Estimated by a model fitted to DFT

{"formula": "P6/mmm SrAg5(11-21) on Pnma SrCaSn(100)", "xc": "estimated r2SCAN+rVV10", "remark": "this method failed a lab check: work of separation", "work of separation [J/m²]": 1.2}
{"formula": "R-3m Y2C(10-14) on P63/mmc Tc(10-10)", "xc": "estimated r2SCAN+rVV10", "work of separation [J/m²]": 3}
{"formula": "Fm-3m Co2MnGa(110) on R-3m KYS2(10-14)", "xc": "estimated r2SCAN+rVV10", "remark": "this method failed a lab check: work of separation", "work of separation [J/m²]": 1.1}
{"formula": "cubic BaS(100) with a CsCl-type HoHg(110) overlayer", "xc": "estimated r2SCAN+rVV10", "remark": "this method failed a lab check: work of separation", "work of separation [J/m²]": 0.9}
{"formula": "rhombohedral RbHoS2(10-11) with an orthorhombic CuTe(001) overlayer", "xc": "estimated r2SCAN+rVV10", "remark": "this method failed a lab check: work of separation", "work of separation [J/m²]": 0.2}
{"formula": "cubic ZrN(100) with an anti-ThCr2Si2-type La2BiO2(101) overlayer", "xc": "estimated r2SCAN+rVV10", "work of separation [J/m²]": 1.3}
{"formula": "Os(0001) bonded to Al-terminated LiAlO2(101)", "xc": "estimated r2SCAN+rVV10", "remark": "this method failed a lab check: a work of adhesion's change between two substrates", "work of separation [J/m²]": 1.7}
{"formula": "P213 RuSi(110) on Immm LiC(101)", "xc": "estimated r2SCAN+rVV10", "work of separation [J/m²]": 1.4}
{"formula": "orthorhombic Pd2B(101) with a cubic Ir(100) overlayer", "xc": "estimated r2SCAN+rVV10", "work of separation [J/m²]": 4.6}
{"formula": "rhombohedral Al2O3(0001) with a tetragonal MoO2(100) overlayer", "xc": "estimated r2SCAN+rVV10", "remark": "this method failed a lab check: work of separation", "work of separation [J/m²]": 1}
{"formula": "hexagonal SrAgP(0001) with a MAX-phase Ti2AlN(0001) overlayer", "xc": "estimated r2SCAN+rVV10", "remark": "this method failed a lab check: work of separation", "work of separation [J/m²]": 2.9}
{"formula": "rhombohedral B13C2(0001) with a cubic ZrIr3(111) overlayer", "xc": "estimated r2SCAN+rVV10", "work of separation [J/m²]": 5.7}
{"formula": "F-43m CuBr(110) on P-4m2 Si3Ge(112) [diamond structure (110)]", "xc": "estimated r2SCAN+rVV10", "work of separation [J/m²]": 1.2}
{"formula": "FeB-type ZrGe(010) with an orthorhombic PtSi(100) overlayer", "xc": "estimated r2SCAN+rVV10", "work of separation [J/m²]": 2.7}
{"formula": "cubic Ge(100) with a cubic LuMg(110) overlayer", "xc": "estimated r2SCAN+rVV10", "remark": "this method failed a lab check: work of separation", "work of separation [J/m²]": 2.4}
{"formula": "cubic FeRh(100) with a L12 VIr3(110) overlayer", "xc": "estimated r2SCAN+rVV10", "work of separation [J/m²]": 5.6}
{"formula": "Fm-3m KI(100) on Fd-3m La2Sn2O7(100)", "xc": "estimated r2SCAN+rVV10", "work of separation [J/m²]": 0.4}
{"formula": "P-31c Ti3O(10-10) on Fm-3m InTe(100)", "xc": "estimated r2SCAN+rVV10", "work of separation [J/m²]": 2.1}
{"formula": "trigonal Ta2C(01-11) with a CsCl-type NdHg(111) overlayer", "xc": "estimated r2SCAN+rVV10", "work of separation [J/m²]": 2.4}
{"formula": "tetragonal ZrAl3(001) with a β′-NbRu(101) overlayer", "xc": "estimated r2SCAN+rVV10", "work of separation [J/m²]": 4}
{"formula": "rock-salt KH(110) with a bcc Mo(100) overlayer", "xc": "estimated r2SCAN+rVV10", "remark": "this method failed a lab check: work of separation", "work of separation [J/m²]": 1.1}
{"formula": "K(110) bonded to Ta2C(0001)", "xc": "estimated r2SCAN+rVV10", "remark": "this method has passed no lab check, and failed one on pairs that react", "work of separation [J/m²]": 1}
{"formula": "Be(0001) bonded to CaZrO3(001)", "xc": "estimated r2SCAN+rVV10", "remark": "this method failed a lab check: a work of adhesion's change between two substrates", "work of separation [J/m²]": 1.2}
{"formula": "P63/mmc Cd(10-11) on Fd-3m YIr2(110)", "xc": "estimated r2SCAN+rVV10", "work of separation [J/m²]": 3}